Surrogate-model predictions

## I4/mmm WSi2(101) on I-42d CuPN2(100)
ML-predicted r2SCAN+rVV10 results
remark: this method failed a lab check: work of separation
work of separation: 2.79 J/m²